ML estimates for real and hypothetical materials (not simulated directly).

Ti6Si2Bi (space group P-62m) by ML-r2SCAN => r2SCAN plasma frequency 1.96 eV
GdFe3Si2 (space group Imma) by ML-r2SCAN, from the Fermi surface => average plasma frequency 2.60 eV
VMoB2 (space group I-4m2) by ML-r2SCAN => Drude plasma frequency 4.99 eV
MnFeNiGePt12 (space group Cm) by ML-r2SCAN => Drude plasma frequency 3.57 eV
Nd5Er10Te3 (space group P4/mmm) by ML-r2SCAN => Drude plasma frequency 2.15 eV
Fe4Co2Pd3Se12 (space group P-42m) by ML-r2SCAN => Drude plasma frequency 1.36 eV
Ca3ScAl8 (space group P-4m2) by ML-r2SCAN => Drude plasma frequency 4.02 eV
Ge2Pt (space group Fmmm) by ML-r2SCAN => Drude plasma frequency 5.69 eV
Hf2Zr3Zn (space group P4/mmm) by ML-r2SCAN => Drude plasma frequency 3.91 eV
Ba2Ni3N2 (space group Aea2) by ML-r2SCAN => Drude plasma frequency 2.18 eV
Mg3Zr12Fe5Pt2 (space group Cc) by ML-r2SCAN => Drude plasma frequency 1.39 eV
Pr2Zn6Si3 (space group P-62m) by ML-r2SCAN => Drude plasma frequency 1.81 eV
LaGd2S3 (space group P-3m1) by ML-r2SCAN => Drude plasma frequency 4.62 eV
K2PtIn (space group R3m) by ML-r2SCAN => Drude plasma frequency 3.93 eV
Sc4PdGa3 (space group P4/mmm) by ML-r2SCAN => Drude plasma frequency 3.51 eV
CeIn3 (space group Pm-3m) by ML-r2SCAN => Drude plasma frequency 4.54 eV
Nb12IrPt3 (space group Pmmm) by ML-r2SCAN => Drude plasma frequency 2.55 eV
InSb4Te7 (space group P-3m1) by ML-r2SCAN, from the Fermi surface => average plasma frequency 1.51 eV
MgScTa2Ga2Ag (space group P4/mmm) by ML-r2SCAN => Drude plasma frequency 4.12 eV
Sc2HfSb3 (space group I4/mmm) by ML-r2SCAN+rVV10 => Drude plasma frequency 3.92 eV
Y5ZrZnSn2Bi3 (space group Pnma) by ML-r2SCAN+rVV10 => Drude plasma frequency 1.87 eV
Ag3GaAl4 (space group F-43m) by ML-r2SCAN => Drude plasma frequency 6.72 eV
Sr6ZnAl (space group I4/mmm) by ML-r2SCAN => Drude plasma frequency 2.78 eV
ordered NiIn0.5Ga2.5 (space group Immm) by ML-r2SCAN => Drude plasma frequency 5.85 eV